Surrogate-model predictions

| Formula | Method | Remark | Result |
|---|---|---|---|
| cubic CaSe(100) covered by cubic Ge(110) | surrogate r2SCAN+rVV10 | - | interface separation energy 0.49 J/m² |
| Zr(0001) on Pb-ended PbTiO3(100) (tetragonal perovskite structure) | surrogate r2SCAN+rVV10 | this method failed a lab check: a work of adhesion's change between two substrates | work of interfacial separation per unit area 1.93 J/m² |
| I41/amd Sn(101) on Pnma Ca3SiO(110) | surrogate r2SCAN+rVV10 | this method failed a lab check: work of separation | interface separation energy 1.35 J/m² |
| orthorhombic AgCd₂GaS₄(110) covered by hexagonal GaN(10-10) | surrogate r2SCAN+rVV10 | - | interface separation energy 0.89 J/m² |
| cubic Li₂O(111) covered by cubic TbZn(111) | surrogate r2SCAN+rVV10 | this method failed a lab check: work of separation | interface separation energy 0.85 J/m² |
| cubic Sc₄C₃(110) covered by cubic PbSe(110) | surrogate r2SCAN+rVV10 | - | interface separation energy 2.17 J/m² |
| rhombohedral MgAl₂Se₄(0001) covered by hexagonal Ti₂InN(0001) | surrogate r2SCAN+rVV10 | this method failed a lab check: work of separation | interface separation energy 1.28 J/m² |
| cubic PbTe(100) covered by hexagonal Ti₃SiC₂(0001) | surrogate r2SCAN+rVV10 | this method failed a lab check: work of separation | interface separation energy 2.56 J/m² |
| orthorhombic MoO₃(100) covered by cubic ThGe(100) | surrogate r2SCAN+rVV10 | this method failed a lab check: work of separation | interface separation energy 1.46 J/m² |
| orthorhombic PtGe(101) covered by cubic Rh(100) | surrogate r2SCAN+rVV10 | - | interface separation energy 3.92 J/m² |
| tetragonal CoSn₂(100) covered by cubic HfRu(100) | surrogate r2SCAN+rVV10 | - | interface separation energy 3.38 J/m² |
| trigonal BeF₂(01-11) covered by cubic TmIn₃(110) | surrogate r2SCAN+rVV10 | this method failed a lab check: work of separation | interface separation energy 1.04 J/m² |